Estimated by a model fitted to DFT

Compound	Symmetry	System	Theory	Remark	Result
monoclinic HfO2	P21/c	complex of hydrogen in an interstitial position and manganese in an interstitial position (H_i–Mn_i)	ML-estimated HSE06 hybrid DFT	shallow levels aren't counted	(4+/3+) charge transition level above the VBM 1.81 eV
4H-SiC	P63mc	P on C's site next to interstitial Ni	ML-estimated HSE06 hybrid DFT	shallow levels aren't counted	(+/0) charge transition level above the VBM 2.46 eV